Surrogate-model predictions for known or invented materials (not first-principles results).

Within ML-r²SCAN+rVV10 with HSE06 band edges, the Pd(110)/monolayer BiOCl contact (remark: this method failed a lab check) is found to have an electron barrier of 0.0 eV.
monolayer GaTe on TaN(100) was studied in ML-r²SCAN+rVV10 with HSE06 band edges (remark: this method failed a lab check), where its electron barrier equals 0.5 eV.
Within ML-r²SCAN+rVV10 with HSE06 band edges, the Mo(111)/monolayer PtS₂ contact (remark: this method failed a lab check) is found to have an electron barrier of 1.7 eV.
Within ML-r²SCAN+rVV10 with HSE06 band edges, the Ti(0001)/monolayer h-BN contact (remark: this method failed a lab check) is found to have an electron barrier of 1.9 eV.
the Ni(111)/monolayer α-In₂Se₃ (tetrahedral In down) contact was studied in ML-r²SCAN+rVV10 with HSE06 band edges (remark: this method failed a lab check), where its electron barrier equals 0.3 eV.
the RuAl(110)/monolayer ZrS₃ contact was studied in ML-r²SCAN+rVV10 with HSE06 band edges (remark: this method failed a lab check), where its electron barrier equals 0.2 eV.
Within ML-r²SCAN+rVV10 with HSE06 band edges, the Ni(111)/monolayer TiS₃ contact (remark: this method failed a lab check) is found to have an electron barrier of 0.2 eV.
the TaC(100)/monolayer SnO contact was studied in ML-r²SCAN+rVV10 with HSE06 band edges (remark: this method failed a lab check), where its electron barrier equals 1.3 eV.
monolayer WSe2 on Nb2CS2 was studied in ML-r²SCAN+rVV10 with HSE06 band edges (remark: this method failed a lab check), where its electron barrier equals 1.9 eV.
the Pb(110)/monolayer MoSe₂ contact was studied in ML-r²SCAN+rVV10 with HSE06 band edges (remark: this method failed a lab check), where its electron barrier equals 0.5 eV.
Within ML-r²SCAN+rVV10 with HSE06 band edges, the PdTe₂/monolayer α-In₂Se₃ (tetrahedral In down) contact (remark: this method failed a lab check) is found to have an electron barrier of 0.7 eV.
Within ML-r²SCAN+rVV10 with HSE06 band edges, the Ag(110)/monolayer arsenene contact (remark: this method failed a lab check) is found to have an electron barrier of 0.5 eV.
monolayer PdS2 on Tl(10-10) was studied in ML-r²SCAN+rVV10 with HSE06 band edges (remark: this method failed a lab check), where its electron barrier equals 0.4 eV.
Within ML-r²SCAN+rVV10 with HSE06 band edges, the Ag(111)/monolayer arsenene contact (remark: this method failed a lab check) is found to have an electron barrier of 0.5 eV.
Within ML-r²SCAN+rVV10 with HSE06 band edges, the In(101)/monolayer PtTe₂ contact (remark: this method failed a lab check) is found to have an electron barrier of 0.6 eV.
Within ML-r²SCAN+rVV10 with HSE06 band edges, the Cu₃Au(111)/monolayer WS₂ contact (remark: this method failed a lab check) is found to have an electron barrier of 0.6 eV.
Within ML-r²SCAN+rVV10 with HSE06 band edges, the Sn(101)/monolayer ZrS₃ contact (remark: this method failed a lab check) is found to have an electron barrier of 0.1 eV.
Within ML-r²SCAN+rVV10 with HSE06 band edges, the HfSiS/monolayer HfSe₂ contact (remark: this method failed a lab check) is found to have an electron barrier of 0.2 eV.
Within ML-r²SCAN+rVV10 with HSE06 band edges, monolayer ZrS2 on Mo(111) (remark: this method failed a lab check) is found to have an electron barrier of 0.5 eV.
monolayer WSSe (Se side down) on Al(110) was studied in ML-r²SCAN+rVV10 with HSE06 band edges (remark: this method failed a lab check), where its electron barrier equals 0.7 eV.
the RuAl(110)/monolayer InSe contact was studied in ML-r²SCAN+rVV10 with HSE06 band edges (remark: this method failed a lab check), where its electron barrier equals 0.8 eV.
the IrO₂(110)/monolayer antimonene contact was studied in ML-r²SCAN+rVV10 with HSE06 band edges (remark: this method failed a lab check), where its electron barrier equals 0.8 eV.
Within ML-r²SCAN+rVV10 with HSE06 band edges, the In(001)/monolayer MoSSe (S side down) contact (remark: this method failed a lab check) is found to have an electron barrier of 0.3 eV.
the Zn(0001)/monolayer BiOI contact was studied in ML-r²SCAN+rVV10 with HSE06 band edges (remark: this method failed a lab check), where its electron barrier equals -0.3 eV.
the 1T-TaSe₂/monolayer BiOBr contact was studied in ML-r²SCAN+rVV10 with HSE06 band edges (remark: this method failed a lab check), where its electron barrier equals 0.2 eV.
Within ML-r²SCAN+rVV10 with HSE06 band edges, the Mo(100)/monolayer MoSSe (Se side down) contact (remark: this method failed a lab check) is found to have an electron barrier of 0.8 eV.
the Mo(110)/monolayer α-In₂Se₃ (tetrahedral In down) contact was studied in ML-r²SCAN+rVV10 with HSE06 band edges (remark: this method failed a lab check), where its electron barrier equals 0.5 eV.
the Mg(10-10)/monolayer GaS contact was studied in ML-r²SCAN+rVV10 with HSE06 band edges (remark: this method failed a lab check), where its electron barrier equals 0.3 eV.
Within ML-r²SCAN+rVV10 with HSE06 band edges, the VS₂/monolayer MoSSe (Se side down) contact (remark: this method failed a lab check) is found to have an electron barrier of 1.7 eV.
Within ML-r²SCAN+rVV10 with HSE06 band edges, monolayer PtS2 on Rh(110) (remark: this method failed a lab check) is found to have an electron barrier of 1.3 eV.
Within ML-r²SCAN+rVV10 with HSE06 band edges, monolayer BiOCl on TiSe2 (remark: this method failed a lab check) is found to have an electron barrier of 0.8 eV.
Within ML-r²SCAN+rVV10 with HSE06 band edges, monolayer Bi2Te3 on AuIn2(111) (remark: this method failed a lab check) is found to have an electron barrier of -0.7 eV.